Predictions of a model fitted to DFT for possibly hypothetical materials (not calculations).

Ta2MoO7 (P21/c) | ML-r2SCAN meta-GGA | modulus of rigidity: 103 GPa